All results below come from a machine-learned surrogate that estimates what the named method would give; none is a calculation or measurement. Some random noise has been added.

Property: binding energy (drop in energy from two distant neutral defects to one neutral pair); system: a single S atom replacing Si in the first coordination shell of Nb at an interstitial site in SiGe, ordered as zinc blende (the real alloy is random); ML-estimated HSE06 value: 1.4 eV.
Estimated neutral-pair binding energy for the nearest-neighbour pair of the Hf-on-Si substitution and an interstitial Zn atom in SiGe (ML-estimated HSE06): 2.6 eV.
Result for the vanadium interstitial adjacent to the Se-on-Si substitution in Si, ML-estimated HSE06 level, pair stabilization energy (energy saved by combining two neutral defects into a neutral complex): about 0.5 eV.
The neutral-pair binding energy that ML-estimated HSE06 assigns to the nearest-neighbour configuration of a single W interstitial and B at a site normally held by Ge in Ge (Fd-3m) is 1.2 eV.
Note on the first-neighbour pair formed by one Sc atom in an interstitial position and an interstitial F atom in Si (Fd-3m): binding energy (energy released when two neutral defects form a neutral pair) with ML-estimated HSE06 is 1.53 eV.
For reference, the ML-estimated HSE06 pairing energy (isolated neutral defects minus neutral pair, positive if bound) for a pair of adjacent defects in SiGe, ordered as zinc blende (the real alloy is random) comprising the Si vacancy and the Li_Ge substitutional defect is 2.46 eV.
With the ML-estimated HSE06 functional, the binding energy (cost of moving the two defects far apart, all species neutral) for the Ti_Ge substitutional defect paired with the S_Ge substitutional defect at nearest-neighbour distance in germanium works out to 1.43 eV.
The ML-estimated HSE06 functional places the pairwise binding energy for Ta substituting for Si and the C-on-Ge substitution side by side in SiGe (F-43m) (remark: all defects neutral) at 1.8 eV.
According to ML-estimated HSE06, the defect-defect binding energy for Zn on the Si sublattice as a nearest neighbour of an interstitial Ru atom in SiGe (remark: all defects neutral) equals 1.79 eV.
In the ML-estimated HSE06 description of Sc at an interstitial site trapped by a complex of one vacancy and four B on adjoining lattice sites in Si (remark: all defects neutral), the interstitial trapping energy is about 4.0 eV.
Density functional theory with ML-estimated HSE06 puts the attachment energy (one extra neutral interstitial joining a neutral cluster, positive if bound) for the defect in silicon made by adding one Li atom in an interstitial position to a dopant-vacancy complex of composition PV at about 2.1 eV.
For a vacancy with two Se on neighbouring lattice sites in germanium (remark: all defects neutral), the overall binding energy expected from ML-estimated HSE06 is about 4.3 eV.
System: the nearest-neighbour pair of the Zn_i defect and W on the Ge sublattice in SiGe; functional: ML-estimated HSE06; binding energy (drop in energy from two distant neutral defects to one neutral pair): about 1.94 eV.
The pairing energy (isolated neutral defects minus neutral pair, positive if bound) for an extra Co atom between lattice sites and substitutional Al on the Ge site side by side in SiGe, according to ML-estimated HSE06, is 0.82 eV.
System: SiGe (F-43m) with the Cd-on-Si substitution sitting right next to La substituting for Ge (remark: all defects neutral); functional: ML-estimated HSE06; binding energy: 1.50 eV.
